Neural-network predictions

| Compound | Symmetry | System | Functional | Ionization potential [eV] |
|---|---|---|---|---|
| HgS4W | Cmm2, no. 35 | (0 1 0) slab, from the bulk band edges | ML-hybrid DFT (HSE06) | 6.2 |